Compound, Space group, Method, Result
Pt3Ag, "Pmmn, No. 59", ML-DFT-r2SCAN, L* (CIELAB colour) 86.5
Ba2TiBi6, "P-3m1, No. 164", ML-r2SCAN+rVV10, volumetric mass density 8.90 g/cc